{"formula": "Na₃RbIrO₄", "sg": "C2/c", "case": "at 300 K", "xc": "ML-DFT-r2SCAN", "anharmonic linewidth/frequency (heat-capacity-weighted, %)": 3.77}
{"formula": "FrRbNaTlF₆", "sg": "F-43m", "xc": "ML-DFT-HSE06", "predicted Eg (direct) [eV]": 5.61}
{"formula": "Cu₄Au₃Al₄", "sg": "I4/mmm", "xc": "ML-DFT-r2SCAN", "Drude plasma energy (maximum over directions) [eV]": 7.07}
{"formula": "CdTe–InP₀.₅₆₂₅Sb₀.₄₃₇₅ heterointerface, pseudomorphic on GaAs(001)", "xc": "ML-HSE06 + spin-orbit coupling", "predicted band gap Eg of CdTe [eV]": 0.61}
{"formula": "Hf₃La", "sg": "Pmmn", "xc": "ML-DFT-r2SCAN", "Fermi-level DOS including spin-orbit effects [per eV per atom]": 0.88}
{"formula": "Sr₄Ni", "sg": "Cmcm", "xc": "ML-r²SCAN+rVV10", "predicted band gap with SOC [eV]": 0.01}
{"formula": "Ti3W2MoB4", "sg": "Amm2", "xc": "ML-DFT-r2SCAN", "spectral reflectance R(λ) at 650 nm [%]": 54.7}
{"formula": "Y₂Zr₇GaPN", "sg": "P1", "xc": "ML-DFT-r2SCAN", "interband contribution to ε2 at 0.5 eV": 57}
{"formula": "Ca₃BN₃", "sg": "P4/mmm", "xc": "ML-DFT-r2SCAN", "specific heat at constant volume at 298 K [J/g·K]": 0.781}
{"formula": "Ce2HfC2", "sg": "C2/c", "xc": "ML-DFT-r2SCAN", "wavelength of the reflectance dip [nm]": 472}
{"formula": "SmTi₃CrHO₁₁", "sg": "P2₁/m", "xc": "ML-DFT-r2SCAN", "average LO phonon energy [meV]": 68.5}
{"formula": "OsSbS", "sg": "P2₁/c", "xc": "ML-r²SCAN shifted to the HSE06 gap", "birefringence Δn at long wavelengths": 0.148}